Rough figures, taken from calculations and perturbed at random

CaF2 (space group Fm-3m), O on F's site next to a vacancy of F | approximate HSE | transition level below conduction band (-1/-2): -0.14 eV
cubic boron arsenide (space group F$\bar{4}$3m, #216), arsenic vacancy next to silicon replacing arsenic | approximate HSE (remark: Si_As–v_As(-1) can rearrange into a lower defect; Si_As–v_As(-2) can rearrange into a lower defect) | transition level below conduction band (-1/-2): 0.31 eV
zinc-blende aluminum arsenide, arsenic vacancy next to beryllium replacing aluminum | approximate HSE (remark: the host may rearrange around Be_Al–v_As(-2)) | transition level below conduction band (-1/-2): 0.12 eV
alpha-aluminum oxide, interstitial copper atom next to gallium replacing aluminum | approximate HSE | transition level below conduction band (+3/+2): 7.16 eV
monoclinic hafnia (space group P2$_{1}$/c, #14), nitrogen replacing oxygen next to aluminum replacing hafnium | approximate HSE | transition level below conduction band (+2/-2): 2.75 eV
diamond cubic silicon (space group Fd$\bar{3}$m, #227), tellurium at a substitutional site next to gallium at a substitutional site | approximate HSE | transition level below conduction band (+1/0): -0.48 eV
zinc-blende gallium arsenide (space group F$\bar{4}$3m, #216), oxygen replacing arsenic next to magnesium replacing gallium | approximate HSE | transition level below conduction band (-1/-2): 0.09 eV
wurtzite AlN (space group P63mc), Y on Al's site next to a vacancy of N | approximate HSE | transition level below conduction band (+1/0): 1.72 eV
β-Ga2O3 (space group C2/m), Sn on Ga's site next to Zr on Ga's site | approximate HSE (remark: at or just beyond a band edge in HSE06) | transition level below conduction band (+2/0): -0.27 eV
germanium-I, vacancy next to phosphorus at a substitutional site | approximate HSE | transition level below conduction band (-1/-2): 0.57 eV
4H-silicon carbide (space group P6$_{3}$mc, #186), interstitial oxygen atom next to gallium replacing silicon | approximate HSE | transition level below conduction band (-1/-3): 0.46 eV
wurtzite gallium nitride (space group P6$_{3}$mc, #186), interstitial hydrogen atom next to silicon replacing gallium | approximate HSE | transition level below conduction band (+2/0): 0.86 eV